Surrogate-model predictions

compound & method & remark & interfacial work of separation [J/m2] \\
\hline
rhombohedral RbLaSe$_{2}$(0001) covered by cubic AlSb(111)B & ML-predicted r2SCAN+rVV10 & - & 0.4 \\
C2/m CoGe(100) on P63/mmc V2GaC(0001) & ML-predicted r2SCAN+rVV10 & - & 4.5 \\
tetragonal ZnF$_{2}$(100) covered by tetragonal TiGa$_{3}$(101) & ML-predicted r2SCAN+rVV10 & this method failed a lab check: work of separation & 1.3 \\
α-B$_{6}$O(10$\bar{1}$1) covered by orthorhombic SnS(100) & ML-predicted r2SCAN+rVV10 & - & 1.6 \\